Estimates for ideal, clean interfaces

cation-ordered rock-salt Li$_3$NbO$_4$(100)/cubic ZnTe(100); surrogate r2SCAN+rVV10; work of separation: 0.6 J m⁻²
tetragonal Pd$_4$Se(110)/face-centered cubic Au(111); surrogate r2SCAN+rVV10; work of separation: 2.7 J m⁻²
Fm-3m YH2(111) on Cmcm Ca3VN3(010); surrogate r2SCAN+rVV10 (remark: this method failed a lab check: work of separation); work of separation: 0.9 J m⁻²
Fm-3m LiH(100) on R3m MoS2(0001); surrogate r2SCAN+rVV10; work of separation: 0.4 J m⁻²
hexagonal AuSn(0001)/high-temperature BaGeO$_3$(001); surrogate r2SCAN+rVV10 (remark: this method failed a lab check: work of separation); work of separation: 0.5 J m⁻²
orthorhombic CaAg(001)/β-Co(100); surrogate r2SCAN+rVV10; work of separation: 2.3 J m⁻²
body-centered cubic Mo(111)/hexagonal Hf(10$\bar{1}$1); surrogate r2SCAN+rVV10; work of separation: 4.3 J m⁻²
I-42d ZnSnAs2(101) on Cccm SrGa2Te4(010); surrogate r2SCAN+rVV10; work of separation: 0.5 J m⁻²
orthorhombic YGe$_3$(001)/cubic CaS(100); surrogate r2SCAN+rVV10 (remark: this method failed a lab check: work of separation); work of separation: 0.7 J m⁻²
body-centered cubic Mo(111)/cubic LaB$_6$(111); surrogate r2SCAN+rVV10; work of separation: 2.9 J m⁻²
orthorhombic AlInN$_2$(010) [wurtzite (10-10)]/rhombohedral CrBr$_3$(0001); surrogate r2SCAN+rVV10; work of separation: 0.4 J m⁻²
P42/nmc HfO2(101) on R-3m Ge4As2Te7(0001); surrogate r2SCAN+rVV10; work of separation: 0.4 J m⁻²
P-4m2 AlInP2(100) [zincblende (110)] on P21/m TiS3(10-1); surrogate r2SCAN+rVV10; work of separation: 0.3 J m⁻²
Fm-3m TiC(100) on P4/nmm ZrSiSe(001); surrogate r2SCAN+rVV10; work of separation: 0.4 J m⁻²
P-3m1 TiSe2(0001) on R-3m CdCl2(0001); surrogate r2SCAN+rVV10 (remark: this method failed a lab check: work of separation); work of separation: 0.2 J m⁻²
hexagonal Co(10$\bar{1}$0)/tetragonal Nb$_5$Te$_4$(100); surrogate r2SCAN+rVV10; work of separation: 1.6 J m⁻²
FeB-type TiB(001)/cubic SnF$_3$(100); surrogate r2SCAN+rVV10 (remark: this method failed a lab check: work of separation); work of separation: 3.5 J m⁻²
face-centered cubic Pt(100)/monoclinic MgV$_2$O$_6$(001); surrogate r2SCAN+rVV10 (remark: this method failed a lab check: work of separation); work of separation: 1.1 J m⁻²
monoclinic TaSb$_2$(10$\bar{1}$)/cubic Laves phase YPt$_2$(111); surrogate r2SCAN+rVV10; work of separation: 2.4 J m⁻²
cubic SiC$_2$N$_4$(110)/cubic NaF(100); surrogate r2SCAN+rVV10; work of separation: 0.1 J m⁻²
orthorhombic Cu$_2$SnTe$_3$(010)/cubic TaC(100); surrogate r2SCAN+rVV10; work of separation: 0.8 J m⁻²
R-3m PtTe(0001) on Pnma NiGe(101); surrogate r2SCAN+rVV10; work of separation: 1.4 J m⁻²
hexagonal NbAu$_2$(11$\bar{2}$0)/cubic AlP(100); surrogate r2SCAN+rVV10 (remark: this method failed a lab check: work of separation); work of separation: 2.7 J m⁻²
cubic LiCl(100)/monoclinic V$_2$O$_5$(001); surrogate r2SCAN+rVV10; work of separation: 0.2 J m⁻²